# Output of a DFT surrogate (not simulated directly)

ML-r2SCAN meta-GGA gives the largely disordered BeHf–a-ZrO2 interface (remark: a learned potential made the glass) a work per unit area to separate the interface without relaxation of 4.60 J m-2.
ML-r2SCAN meta-GGA predicts that Ca7La11Co29Rh (I-4m2) has a plasma frequency ωp of 1.54 eV.
ML-HSE06 hybrid DFT gives the Va_{F} defect in BaB5O7F3 (No. 36) (remark: further charges may be stable) a (0/−1) thermodynamic transition level above the valence band edge of 6.59 eV.
ML-r2SCAN meta-GGA gives In15Si5Pd3Pt (No. 164) a B0 of 72 GPa.
ML-r2SCAN meta-GGA gives Tc2TiPaGe2 (No. 163) a plasma frequency ωp of 2.69 eV.
ML-HSE06 hybrid DFT predicts that interstitial Se in BaAuGaSe3 (Pccn) (remark: further charges may be stable) has a (+1/0) thermodynamic transition level above the valence band edge of 0.29 eV.
an ML model of the study of a defect (r2SCAN, against HSE06's band edges) predicts that interstitial C in CuGe12Si16P3 (P1) (remark: further charges may be stable) has a defect formation energy for a midgap Fermi level, minimized over the allowed atomic chemical potentials of 3.35 eV.
ML-r2SCAN+rVV10 predicts that 1L-WSSe (S side down) supported on Nb2CS2 has an energy per unit area to separate the interface into unrelaxed slabs of 0.34 J m-2.
ML-r2SCAN+rVV10 with HSE06 band edges gives the N_{Se} defect in aluminium monoselenide (No. 194) (remark: further charges may be stable) a (0/−1) thermodynamic transition level above the valence band edge of 0.47 eV.
ML-r2SCAN meta-GGA predicts that the (010) surface of Li5SbS4Cl2 (Amm2) has an ionization potential of 6.56 eV.
ML-r2SCAN meta-GGA gives the neutral Va_{O} defect in YSb15O24 (No. 6) (O-rich growth conditions) an E_form of 2.72 eV.
ML-r2SCAN meta-GGA predicts that Mn3VMg2 (No. 123) has a B0 of 59 GPa.